Machine-learning estimates, not calculations

ML-r²SCAN+rVV10 run on Ruddlesden-Popper Ca3Ti2O7 (100) covered by rhombohedral Zr3O (10-11) (remark: this method failed a lab check: work of separation) finished: work of separation = 1.59 J/m²
ML-r²SCAN+rVV10 run on orthorhombic CrB (010) covered by cubic Pd3Sn (111) finished: work of separation = 3.48 J/m²
ML-r²SCAN+rVV10 run on tetragonal Ba2CaWO6 (001) covered by L12 NbIr3 (100) (remark: this method failed a lab check: work of separation) finished: work of separation = 2 J/m²
ML-r²SCAN+rVV10 run on MoSi2-type OsAl2 (101) covered by hexagonal NaO (10-10) finished: work of separation = 2.25 J/m²